Calculated results with some random noise added

Crystal  Space group  Case  Method  Migration barrier (along [0 1 0]) [eV]
InGaZnO4  P2/m  diffusing Br interstitials, q = +1, ordered crystalline  approximate HSE06  1.15